Predictions of a model fitted to DFT for known or invented materials:

formula & space group & case & functional & remark & ionization potential [eV] \\
\hline
Dy$_2$(MoO$_4$)$_3$ (010) surface & Pbcn & - & ML-r2SCAN meta-GGA & 4f levels left out & 8.48 \\
ZnSi$_2$O$_5$ (110) surface & Cmcm & - & ML-r2SCAN meta-GGA & - & 7.15 \\
MgThN$_2$ (112) surface & Pnma & - & ML-r2SCAN meta-GGA & - & 3.90 \\
Sr$_2$MnV$_2$O$_8$(OH) & P2$_1$ & (021) facet & ML-r²SCAN+U & - & 5.54 \\
SrGdMnFeO6 & P21 & (100) surface & ML-r²SCAN+U & - & 5.85 \\
SeGe$_2$H$_2$O$_8$ (100) surface & P$\bar{1}$ & - & ML-r²SCAN+rVV10 & - & 8.37 \\
ordered Sn$_{0.25}$Ge$_{0.25}$Si$_{0.5}$ (102) surface & I$\bar{4}$2d & - & ML-r2SCAN meta-GGA & - & 4.96 \\
Pr2Be2GeO7 & P-421m & (001) surface & ML-r2SCAN meta-GGA & 4f levels left out & 5.03 \\
CaBi$_2$Se$_4$ (0001) surface & R$\bar{3}$m & - & ML-r2SCAN meta-GGA & - & 6.24 \\
CaTiN$_2$ (001) surface & P4/nmm & - & ML-r²SCAN+rVV10 & - & 3.22 \\
Cs$_2$AgYBr$_6$ (121) surface & I4/m & - & ML-r²SCAN+rVV10 & - & 6.43 \\
NaHS$_3$ (20$\bar{1}$) surface & P2$_1$ & - & ML-r²SCAN+rVV10 & - & 5.06 \\
Y$_3$MoN$_5$ (0001) surface & P6$_3$mc & - & ML-r²SCAN+rVV10 & - & 4.77 \\
Nd$_6$Sc$_4$Zn$_2$Ni$_3$O$_{20}$ (021) surface & P$\bar{1}$ & - & ML-r2SCAN meta-GGA & 4f levels left out & 5.19 \\
K$_2$Co$_2$V$_2$OS$_7$ (100) surface & P2$_1$/c & - & ML-r²SCAN+rVV10 & - & 4.75 \\
ZrSeO$_4$ (110) surface & C2/c & - & ML-r2SCAN meta-GGA & - & 6.75 \\